Estimated by a model fitted to DFT

BaO(100) [Fm-3m]/AlInN2(010) [Pmc21] [wurtzite (10-10)] by surrogate r2SCAN+rVV10 -> work of separation (WoS) 1.07 J m-2
Cu2GeTe3(010) [Imm2]/CdGeAs2(110) [I-42d] by surrogate r2SCAN+rVV10 (remark: this method failed a lab check: work of separation) -> work of separation (WoS) 1.02 J m-2
Cu(100) [Fm-3m]/ZrTe(10-11) [P-6m2] by surrogate r2SCAN+rVV10 -> work of separation (WoS) 2.48 J m-2
Pd(111) [Fm-3m]/RbLaS2(0001) [R-3m] by surrogate r2SCAN+rVV10 (remark: this method failed a lab check: work of separation) -> work of separation (WoS) 0.35 J m-2
PdSi(101) [Pnma]/RuB2(001) [Pmmn] by surrogate r2SCAN+rVV10 -> work of separation (WoS) 3.2 J m-2
AuSn4(010) [Ccce]/V3Si(100) [Pm-3n] by surrogate r2SCAN+rVV10 -> work of separation (WoS) 2.56 J m-2
Im-3m Nb(111) on P-3m1 Ta2C(0001) by surrogate r2SCAN+rVV10 -> work of separation (WoS) 4.35 J m-2
I4/mmm SrGa4(112) on P42/mnm MnO2(100) by surrogate r2SCAN+rVV10 (remark: this method failed a lab check: work of separation) -> work of separation (WoS) 1.71 J m-2
P-6m2 MoP(10-11) on Fm-3m Au(100) by surrogate r2SCAN+rVV10 -> work of separation (WoS) 2.74 J m-2
Au(111) [Fm-3m]/SiO2(101) [I-42d] by surrogate r2SCAN+rVV10 (remark: this method failed a lab check: work of separation) -> work of separation (WoS) 1.51 J m-2
Th(111) [Fm-3m]/V6Si5(011) [Ibam] by surrogate r2SCAN+rVV10 -> work of separation (WoS) 2.97 J m-2
FePd(001) [P4/mmm]/SmRh(110) [Pm-3m] by surrogate r2SCAN+rVV10 -> work of separation (WoS) 3.29 J m-2
NiAs(10-10) [P63/mmc]/Ru(10-10) [P63/mmc] by surrogate r2SCAN+rVV10 -> work of separation (WoS) 3.26 J m-2
Pd(111)/V-terminated V3Si(111) by surrogate r2SCAN+rVV10 (remark: this method has passed no lab check, and failed one on pairs that react) -> interfacial cleavage energy 4.61 J m-2
Ru(0001) [P63/mmc]/Rb2O(111) [Fm-3m] by surrogate r2SCAN+rVV10 (remark: this method failed a lab check: work of separation) -> work of separation (WoS) 0.71 J m-2
NiAs(10-10) [P63/mmc]/HfMo2(100) [Fd-3m] by surrogate r2SCAN+rVV10 -> work of separation (WoS) 3.93 J m-2